orthorhombic GeTiO3 (space group Cmc2_1), temperature: 300 / ML-r²SCAN / isotropic average of the lattice thermal conductivity tensor at room temperature without isotopic disorder (phonon Boltzmann equation, r2SCAN meta-GGA): 7 W m⁻¹ K⁻¹